crystal  theory  remark  gate electrode EWF [eV]
crystalline TiN–a-Al<sub>2</sub>O<sub>3</sub> interface, with 7 O/nm² at the interface  ML-DFT-r2SCAN  a learned potential made the glass; this method failed a lab check  5.85